Y-Ir-Zn compound Y<sub>6</sub>IrZn<sub>2</sub> (space group P-62m, hexagonal) by ML-r²SCAN+rVV10 → bulk modulus 62 GPa
RbSmTe2 (space group R-3m) by ML-r2SCAN → bulk modulus 28.6 GPa
GeP<sub>3</sub>Au<sub>4</sub>S<sub>12</sub> (space group Pna2<sub>1</sub>, orthorhombic) by ML-r2SCAN → bulk modulus 14.4 GPa
Cs<sub>4</sub>Ag<sub>2</sub>InGaAs<sub>4</sub> (space group C2/m, monoclinic) by ML-r2SCAN → bulk modulus 19.6 GPa
LiPdCrO4 (space group P2/m) by ML-r²SCAN+U → bulk modulus 103 GPa
K<sub>3</sub>Mn<sub>4</sub>Pb<sub>3</sub>F<sub>14</sub> (potassium manganese lead fluoride) (space group P3m1, trigonal) by ML-r²SCAN+U+rVV10 → bulk modulus 58 GPa
Ru-Cu-Al compound Ru<sub>2</sub>Cu<sub>2</sub>Al (space group Immm, orthorhombic) by ML-r2SCAN → bulk modulus 206 GPa
CaMg2Ga10 (space group Fmmm) by ML-r2SCAN → bulk modulus 58 GPa
SrY2Al2Si2Te3 (space group R3m) by ML-r²SCAN+rVV10 → bulk modulus 45.6 GPa
BaMn<sub>2</sub>Nb<sub>6</sub>CuP<sub>9</sub> (space group Pmma, orthorhombic) by ML-r2SCAN → bulk modulus 114 GPa
Zr-Ag-Al compound Zr<sub>2</sub>AgAl (space group P4/mmm, tetragonal) by ML-r2SCAN → bulk modulus 110 GPa
Ho(PoO3)Br (space group Pnma) by ML-r²SCAN+rVV10 → bulk modulus 53 GPa
Na<sub>2</sub>La<sub>7</sub>Th<sub>5</sub>Al<sub>2</sub>Ge (space group Pmma, orthorhombic) by ML-r2SCAN → bulk modulus 36.0 GPa
GeAs2 (space group Pbcm) by ML-r²SCAN+D4 → bulk modulus 23.8 GPa
Ti-Cr-Fe compound Ti<sub>4</sub>Cr<sub>2</sub>Fe<sub>7</sub> (space group Cm, monoclinic) by ML-r2SCAN → bulk modulus 130 GPa
Sr<sub>8</sub>Lu<sub>3</sub>Zr<sub>3</sub>Ag<sub>2</sub>Pd<sub>6</sub> (space group P-62m, hexagonal) by ML-r2SCAN → bulk modulus 42.2 GPa
Cr5Fe5Si6 (space group Amm2) by ML-r2SCAN → bulk modulus 152 GPa
MgMnCr<sub>3</sub>Co<sub>5</sub>O<sub>18</sub> (space group P1, triclinic) by ML-r²SCAN+U+rVV10 → bulk modulus 104 GPa
GeSi<sub>4</sub>Cl<sub>2</sub> (space group P-3m1, trigonal) by ML-r2SCAN → bulk modulus 30.6 GPa
Ti<sub>4</sub>Al<sub>2</sub>ON (space group P-3m1, trigonal) by ML-r2SCAN → bulk modulus 164 GPa
ScSiGe (space group P-62c, hexagonal) by ML-PBEsol → bulk modulus 94 GPa
MgFe<sub>2</sub>CuO<sub>5</sub> (magnesium iron copper oxide) (space group I4/mmm, tetragonal) by ML-r²SCAN+U → bulk modulus 175 GPa
Ca<sub>3</sub>Eu<sub>2</sub>C<sub>3</sub>P<sub>2</sub> (space group Pnma, orthorhombic) by ML-r2SCAN → bulk modulus 56 GPa
Ca<sub>6</sub>Zr<sub>2</sub>TiO<sub>9</sub> (calcium zirconium titanium oxide) (space group P3, trigonal) by ML-r2SCAN → bulk modulus 134 GPa